Machine-learning estimates for real and hypothetical materials:

ML-r²SCAN with HSE06 band edges gives Ca-site Li in hexagonal CaBH₁₃C₁₇N₄ (#194) (remark: further charges may be stable) a (-1/0) CTL above the VBM of 1.23 eV.

ML-r²SCAN+rVV10 with HSE06 band edges predicts that a F-site vacancy in monoclinic Cl₄Cs₂F₂Hf (#12) (remark: further charges may be stable) has a (-1/0) CTL above the VBM of 5.69 eV.

ML-r2SCAN gives the (010) surface of orthorhombic AsLa₂Sn (#63) a vacuum work function of 3.41 eV.

ML-r2SCAN predicts that rhombohedral InMg₂OS₇Sc₃ (#166) has a hole effective mass of 1.22 m₀.